| Crystal | Space group | Theory | Plasma frequency ωp [eV] |
|---|---|---|---|
| Ca5Pd4 | C2/m | ML-r2SCAN | 3.27 |
| Ni2PtSe6 | C2/m | ML-r²SCAN+rVV10 | 2.33 |
| YTl2Al4 | Pnma | ML-r2SCAN | 3.84 |
| NbVCo2Rh2 | P4mm | ML-r2SCAN | 3.18 |
| Ni2Rh13 | I4/m | ML-r2SCAN | 5.18 |
| Tm3BC3 | Cmcm | ML-r2SCAN | 1.64 |
| Mg3V2In3Fe6C4 | Cmme | ML-r2SCAN | 2.09 |
| Yb10Ga20Cu15Ir2Pd3 | P-4m2 | ML-r2SCAN | 3.49 |
| Mg2HgCd | Fm-3m | ML-r2SCAN | 8.54 |
| W2NiCu | I-4m2 | ML-r2SCAN | 4.86 |
| BaAl3Re6Si6Au4 | I4/mmm | ML-r2SCAN | 2.82 |
| PtCuSc2 | P-3m1 | ML-r2SCAN | 4.50 |
| ScHf2Fe3 | P4/mmm | ML-r2SCAN | 3.95 |
| Mg2PtSn3 | Fmmm | ML-r2SCAN | 5.02 |
| MnV3(PO4)4 | Pm | ML-r2SCAN | 0.55 |
| Mg6CoGa2 | Imm2 | ML-r2SCAN | 3.71 |
| La8Ca2Al | Cm | ML-r2SCAN | 1.68 |
| Sr2SiF2 | I4/mmm | ML-r2SCAN | 2.92 |
| Y12Fe2GeSe6 | P1 | ML-r2SCAN | 1.22 |
| SrRu2Au | R-3m | ML-r2SCAN | 3.83 |
| Y5ZnGe6Rh9 | R3 | ML-r2SCAN | 2.38 |
| Ir2CuAg6 | C2/m | ML-r2SCAN | 4.45 |
| ScCuGa5 | P4/mmm | ML-r2SCAN | 6.24 |
| TaFeCo | Imma | ML-r2SCAN | 3.44 |